Values estimated by a neural network

monoclinic CsGa₅Se₁₂Zn₄ [C2/m] by ML-DFT-r2SCAN => r2SCAN electronic dielectric constant 5.99
Zr3Mn3O8 [C2/m] by ML-DFT-HSE06 => ion-clamped dielectric constant 5.43
orthorhombic F₈InNa₂V [Cmmm] by ML-DFT-HSE06 => ion-clamped dielectric constant 2.07
tetragonal Ag₅Ba₂NaTe₅ [P-42₁m] by ML-DFT-r2SCAN => r2SCAN electronic dielectric constant 8.2
orthorhombic Ag₂BaGeS₄ [Ama2] by ML-DFT-r2SCAN => r2SCAN electronic dielectric constant 5.73
hexagonal NaSiSm₃Te₇ [P6₃] by ML-DFT-r2SCAN => ion-clamped dielectric constant 9.1
triclinic AuBiRaS₃ [P-1] by ML-DFT-HSE06 => ion-clamped dielectric constant 7.01
orthorhombic F₈HfLi₄ [Pnma] by ML-DFT-HSE06 => ion-clamped dielectric constant 2.12
tetragonal In₂MgTe₄ [P4₁22] by ML-DFT-r2SCAN => r2SCAN electronic dielectric constant 9.5
TlPbCuAs2S5 [P-1] by ML-DFT-r2SCAN => r2SCAN electronic dielectric constant 8.4
monoclinic Mg₂SSe₂Zn [P2₁] by ML-DFT-r2SCAN => r2SCAN electronic dielectric constant 4.58
rhombohedral AlLiO₂ [R-3m] by ML-HSE06, on the structure from r²SCAN => ion-clamped dielectric constant from the HSE06 hybrid functional 2.84